Estimated by a model fitted to DFT

Q: What does ML-predicted r2SCAN+rVV10 give for Fd-3m La<sub>2</sub>Zr<sub>2</sub>O<sub>7</sub>(110) grown on P2<sub>1</sub>/c LaTaO<sub>4</sub>(100)?
A: The work of separation is 1.29 J/m².

Task: estimate the ML-predicted r2SCAN+rVV10 result for the interface between Sb(0001) and lithiophosphate-structured Li<sub>3</sub>PO<sub>4</sub>(110) (remark: this method failed a lab check: a work of adhesion's change between two substrates).
Answer: work of separation 0.24 J/m²

Q: What does ML-predicted r2SCAN+rVV10 give for I4/mmm SrGa4(112) on P6/mmm BaAg5(10-10)?
A: The work of separation is 1.39 J/m².

Task: estimate the ML-predicted r2SCAN+rVV10 result for Fm-3m TaC(100) grown on P-4m2 InGaP<sub>2</sub>(100) [zincblende (110)] (remark: this method failed a lab check: work of separation).
Answer: work of separation 1.01 J/m²

Task: estimate the ML-predicted r2SCAN+rVV10 result for I4/mcm Zr<sub>2</sub>Ni(211) grown on Pm-3m ZrRu(100).
Answer: work of separation 4.79 J/m²

Task: estimate the ML-predicted r2SCAN+rVV10 result for the interface between Y(0001) and SiO<sub>2</sub>(111) (α-cristobalite type) (remark: this method failed a lab check: a work of adhesion's change between two substrates).
Answer: work of separation 2.09 J/m²

Q: What does ML-predicted r2SCAN+rVV10 give for Pnma NiSi(011) grown on Pmc2<sub>1</sub> ScAlN<sub>2</sub>(010) [wurtzite (10-10)] (remark: this method failed a lab check: work of separation)?
A: The work of separation is 3.52 J/m².

Q: What does ML-predicted r2SCAN+rVV10 give for I4/m Ti<sub>5</sub>Se<sub>4</sub>(110) grown on I-4 BAsO<sub>4</sub>(100) (remark: this method failed a lab check: work of separation)?
A: The work of separation is 0.66 J/m².

Task: estimate the ML-predicted r2SCAN+rVV10 result for Im-3m Cr(100) grown on P6<sub>3</sub>/mmc Hf(10-11).
Answer: work of separation 3.41 J/m²

Task: estimate the ML-predicted r2SCAN+rVV10 result for Pm-3m NiAl(111) grown on P-62m CaAgP(10-10) (remark: this method failed a lab check: work of separation).
Answer: work of separation 2.98 J/m²

Task: estimate the ML-predicted r2SCAN+rVV10 result for P-6m2 NbN(10-10) on Pnma PdSi(011).
Answer: work of separation 1.57 J/m²

Task: estimate the ML-predicted r2SCAN+rVV10 result for I4/mcm Mo<sub>5</sub>Ge<sub>3</sub>(110) grown on Aea2 Si<sub>2</sub>CN<sub>4</sub>(100) (remark: this method failed a lab check: work of separation).
Answer: work of separation 2.26 J/m²

Task: estimate the ML-predicted r2SCAN+rVV10 result for Pm-3m TiTc(110) grown on P6/mmm NbAu<sub>2</sub>(10-10).
Answer: work of separation 4.72 J/m²

Q: What does ML-predicted r2SCAN+rVV10 give for P63/mmc Ti2GaC(0001) on Pnma NiGe(001)?
A: The work of separation is 3.88 J/m².

Q: What does ML-predicted r2SCAN+rVV10 give for Fm-3m NiSi<sub>2</sub>(111) grown on Pm-3m ScRh<sub>3</sub>(100)?
A: The work of separation is 4.59 J/m².

Q: What does ML-predicted r2SCAN+rVV10 give for F-43m BP(110) grown on I4/mmm Ca<sub>4</sub>Sb<sub>2</sub>O(001)?
A: The work of separation is 0.8 J/m².

Q: What does ML-predicted r2SCAN+rVV10 give for P42/mnm RuIn3(001) on Fm-3m LiCl(100)?
A: The work of separation is 0.32 J/m².

Q: What does ML-predicted r2SCAN+rVV10 give for Cmcm CrB(021) grown on Fm-3m Cu(110)?
A: The work of separation is 4.82 J/m².

Q: What does ML-predicted r2SCAN+rVV10 give for P4/nmm Ta<sub>2</sub>Se(001) grown on P4/mmm TaRu(110)?
A: The work of separation is 1.52 J/m².

Task: estimate the ML-predicted r2SCAN+rVV10 result for P-3m1 Ti2O(01-11) on Fm-3m ZrC(100).
Answer: work of separation 2.69 J/m²

Q: What does ML-predicted r2SCAN+rVV10 give for Fm-3m ZrN(100) grown on P4<sub>2</sub>/mnm MgF<sub>2</sub>(100) (remark: this method failed a lab check: work of separation)?
A: The work of separation is 0.73 J/m².

Task: estimate the ML-predicted r2SCAN+rVV10 result for P-3m1 SrMg<sub>2</sub>Bi<sub>2</sub>(10-11) grown on P-3m1 Sm<sub>2</sub>O<sub>2</sub>S(01-11).
Answer: work of separation 0.64 J/m²

Q: What does ML-predicted r2SCAN+rVV10 give for Fm-3m TiN(100) on P6/mmm HfB2(0001)?
A: The work of separation is 3.18 J/m².

Task: estimate the ML-predicted r2SCAN+rVV10 result for I41/a CaWO4(101) on P63/mmc LiO(0001).
Answer: work of separation 1.16 J/m²